Rough figures, taken from calculations and perturbed at random.

The metastable acceptor level (0/-) above E$_{v}$ that approximate DFT (r2SCAN) assigns to an aluminum–vacancy defect pair (Al$_{Zn}$–V$_{Zn}$) in zinc-blende SZn is 0.2 eV.
Using approximate hybrid DFT (HSE06), we find that the barrier to migration along the (0 0 1) plane for interstitial tantalum diffusion in OSn (P4/nmm, tetragonal, q = +2, unpaired electrons: 1) (remark: r2SCAN's barrier changed by +0.33 eV from the smaller supercell to the larger, so it may not be converged in the cell's size; In r2SCAN a form with the displaced host atom further from the guest, or the host further rearranged, lies up to 0.5 eV below the lowest compact form) is 2.16 eV.
Evaluating the pair binding energy (> 0 is attractive) for Cl$_{O}^{•}$ + Cl$_{O}^{•}$ → (Cl$_{O}$-Cl$_{O}$)$^{••}$ for a chlorine–chlorine defect pair (Cl$_{O}$–Cl$_{O}$) in corundum (Al$_{2}$O$_{3}$) with approximate DFT (r2SCAN) gives about -0.08 eV.
In approximate hybrid DFT (HSE06), the pair binding energy (> 0 is attractive) for neutral defects associated with a vacancy of Be next to a vacancy of O in wurtzite BeO (P63mc) is 7.7 eV.
The predicted change in electron Schottky barrier height for P_i in the a-Ti$_{0.50}$(Si,Ge)0.50 layer of a contact to Si$_{0.5}$Ge$_{0.5}$ (site 1, coordination 1 Ti + 2 Ge + 4 Si, sample 14), using approximate HSE06 (VASP, unrelaxed, k points: 2), is about -0.01 eV.
The barrier height for electrons going from the first layer to the second layer obtained with approximate HSE06 with spin–orbit coupling for the junction between In$_{0.125}$Al$_{0.4375}$Ga$_{0.4375}$Sb and gallium antimonide, strained to GaSb (001) is about -0.5 eV.
According to approximate hybrid DFT (HSE06), the metastable double acceptor level (-/2-) above E$_{v}$ for a calcium–vacancy defect pair (Ca$_{La}$–V$_{Al}$) in rhombohedral AlLaO$_{3}$ (R$\bar{3}$c) equals 1.31 eV.
